ThTe(100) (Pm-3m) on top of Ca2Ga2O5(010) (Ima2) by ML-r²SCAN+rVV10 with HSE06 band edges (remark: this method failed a lab check) -> n-SBH 0.2 eV
TaN(11-20) (P-6m2) on top of CuAlO2(01-12) (R-3m) by ML-r²SCAN+rVV10 with HSE06 band edges (remark: this method failed a lab check) -> n-SBH 1.5 eV
ScTe(10-11) (P63/mmc) on top of InS(010) (Pnnm) by ML-r²SCAN+rVV10 with HSE06 band edges (remark: this method failed a lab check) -> n-SBH 0.7 eV
I4/mmm TiAl3(001) on R-3 CrCl3(0001) by ML-r²SCAN+rVV10 with HSE06 band edges (remark: this method failed a lab check) -> n-SBH 0.9 eV
PtAl(111) (P213) on top of Si2N2O(100) (Cmc21) by ML-r²SCAN+rVV10 with HSE06 band edges (remark: this method failed a lab check) -> n-SBH 4.0 eV
AlB2(10-11) (P6/mmm) on top of CaS(100) (Fm-3m) by ML-r²SCAN+rVV10 with HSE06 band edges (remark: this method failed a lab check) -> n-SBH 1.0 eV
TaN(100) (Fm-3m) on top of CuGaTe2(110) (I-42d) by ML-r²SCAN+rVV10 with HSE06 band edges (remark: this method failed a lab check) -> n-SBH 0.9 eV
Pd2Si(10-10) (P-62m) on top of MgO(100) (Fm-3m) by ML-r²SCAN+rVV10 with HSE06 band edges (remark: this method failed a lab check) -> n-SBH 3.4 eV
TaO2(100) (P42/mnm) on top of Bi2Se3(0001) (R-3m) by ML-r²SCAN+rVV10 with HSE06 band edges (remark: this method failed a lab check) -> n-SBH -0.9 eV
Pt2Si(100) (I4/mmm) on top of BaS3(100) (P-421m) by ML-r²SCAN+rVV10 with HSE06 band edges (remark: this method failed a lab check) -> n-SBH 1.3 eV
YAg(110) (Pm-3m) on top of SrBiO3(010) (P21/c) by ML-r²SCAN+rVV10 with HSE06 band edges (remark: this method failed a lab check) -> n-SBH -0.2 eV
TiSe2(0001) (P-3m1) on top of Gd2O3(110) (Ia-3) by ML-r²SCAN+rVV10 with HSE06 band edges (remark: this method failed a lab check; 4f levels left out) -> n-SBH 4.1 eV
CoSi2(111) (Fm-3m) on top of Dy2O3(110) (Ia-3) by ML-r²SCAN+rVV10 with HSE06 band edges (remark: this method failed a lab check; 4f levels left out) -> n-SBH 1.6 eV
P6/mmm HfB2(10-11) on Pbam PbZrO3(001) by ML-r²SCAN+rVV10 with HSE06 band edges (remark: this method failed a lab check) -> n-SBH 0.6 eV
NbSe2(0001) (P63/mmc) on top of AlN(11-20) (P63mc) by ML-r²SCAN+rVV10 with HSE06 band edges (remark: this method failed a lab check) -> n-SBH 4.2 eV
K(110) (Im-3m) on top of As2Se3(010) (P21/c) by ML-r²SCAN+rVV10 with HSE06 band edges (remark: this method failed a lab check) -> n-SBH 0.7 eV
Cr2AlC(0001) (P63/mmc) on top of Ca4Bi2O(001) (I4/mmm) by ML-r²SCAN+rVV10 with HSE06 band edges (remark: this method failed a lab check) -> n-SBH 0.1 eV
MnPt(110) (P4/mmm) on top of KSnAs(10-10) (P63mc) by ML-r²SCAN+rVV10 with HSE06 band edges (remark: this method failed a lab check) -> n-SBH 0.9 eV
Sn(110) (I41/amd) on top of Cu2ZnGeSe4(101) (I-42m) by ML-r²SCAN+rVV10 with HSE06 band edges (remark: this method failed a lab check) -> n-SBH 0.2 eV
PdCoO2(0001) (R-3m) on top of ThOTe(001) (P4/nmm) by ML-r²SCAN+rVV10 with HSE06 band edges (remark: this method failed a lab check) -> n-SBH -0.1 eV
Ag(110) (Fm-3m) on top of MgO2H2(0001) (P-3m1) by ML-r²SCAN+rVV10 with HSE06 band edges (remark: this method failed a lab check) -> n-SBH 3.8 eV
As(0001) (R-3m) on top of CuAlSe2(101) (I-42d) by ML-r²SCAN+rVV10 with HSE06 band edges (remark: this method failed a lab check) -> n-SBH 1.1 eV
Ta3B2(100) (P4/mbm) on top of InSe(0001) (R3m) by ML-r²SCAN+rVV10 with HSE06 band edges (remark: this method failed a lab check) -> n-SBH 0.7 eV
TiB2(0001) (P6/mmm) on top of BaSrTi2O6(100) (I4mm) [perovskite (110)] by ML-r²SCAN+rVV10 with HSE06 band edges (remark: this method failed a lab check) -> n-SBH 0.1 eV